Machine-learning estimates, not calculations

Interstitial Ag diffusion in MgO (Fm-3m) (rock-salt, +2 charge state) was studied in estimated r²SCAN, where its migration barrier equals 1.19 eV.
Interstitial Mo diffusion in ZnS (F-43m) (zinc-blende, +2 charge state) was studied in ML-r²SCAN, where its migration barrier equals 0.97 eV.